README: all listed values are machine-learned estimates of what the stated method would give and should not be cited as calculations or measurements. Some random noise has been added.

For a defect pair in SiGe with the Pt-on-Ge substitution next to one Au atom in place of a host Si atom, surrogate HSE06 gives the pair binding strength (energy by which the neutral pair lies below its separate neutral constituents) as 0.1 eV.
The table lists the surrogate r2SCAN+rVV10 interfacial work of separation (both surfaces relaxed, impurity retained by the one that binds it more strongly) for Ru-ended caesium chloride-type RuSi(111) covered first with 3.9 B atoms per square nanometre and then with CuAu(101) (remark: this method has passed no lab check, and failed one on pairs that react) as 2.80 J/m².
If surrogate r2SCAN is used for the Ta_i defect at the interface of VGe2 (CrSi2 type) on Ge(110) (remark: an idealized interface), the resulting dopant segregation energy (positive if the dopant prefers the semiconductor interior to every interface site) is -2.79 eV.
In this work, the work of separation after relaxation for the Bi(0001)/V-ended aluminium diboride-type VB2(0001) interface with Mn at 5.7 atoms per nm² (remark: this method has passed no lab check, and failed one on pairs that react) at the surrogate r2SCAN+rVV10 level is 2.0 J/m2.
We consider substitutional Hf on the Sc site paired with interstitial Na at nearest-neighbour distance in Sc2O3 (Ia-3), for which the surrogate HSE06 binding energy (cost of moving the two defects far apart, all species neutral) is 0.0 eV.
Based on surrogate HSE06, the cluster binding energy (isolated neutral vacancy and dopants minus the neutral cluster) for a vacancy with one Ge and one S on neighbouring lattice sites in Si is estimated at about 3.2 eV.
For reference, the surrogate r2SCAN interfacial segregation energy (energy at the preferred interface site, taking the semiconductor interior as zero) for the Mg-on-Si substitution where Zr2Cu meets Si(001) (remark: an idealized interface) is -3.5 eV.
For the first-neighbour pair formed by Sb occupying one Zn site and Nb at an interstitial site in zinc-blende ZnSe, we find the surrogate HSE06 binding energy (separated minus paired, all defects neutral) to be 2.57 eV.
The surrogate HSE06 functional places the neutral-pair binding energy (positive when the pair is more stable than its separate neutral parts) for an interstitial Ag atom as a nearest neighbour of one Hf atom in an interstitial position in silicon at 1.0 eV.
The predicted dopant segregation energy (best interface site relative to the semiconductor interior, negative if the interface is preferred) for the W_i defect at the boundary between Ge(001) and a film of LaRu2 (remark: an idealized interface), using surrogate r2SCAN, is about -3.06 eV.
Surrogate HSE06 incremental interstitial binding energy for the defect in Ge (Fd-3m) made by adding one Cl atom in an interstitial position to the Si2V cluster (remark: all defects neutral): 3.54 eV.
Density functional theory with surrogate r2SCAN puts the impurity-modified work of separation for rhombohedral oxyfluoride-type YOF(0001) covered first with 4.0e14 F atoms per square centimetre and then with NiAl(110) (remark: not checked against measurements) at 0.3 J/m2.
Our surrogate r2SCAN estimate of the segregation energy (energy change on moving the dopant from inside the semiconductor to its most stable interface site) for H at an interstitial site at the interface that Ge(001) forms with amorphous Lu0.8Nb0.2O1.7 (remark: an idealized interface; a learned potential made the glass) is -0.72 eV.
For the Cr interstitial and substitutional B on the Si site in adjacent positions in the SiGe, ordered as zinc blende (the real alloy is random) lattice, the defect-pair binding energy (all species neutral, positive for attraction) at the surrogate HSE06 level of theory is 1.36 eV.
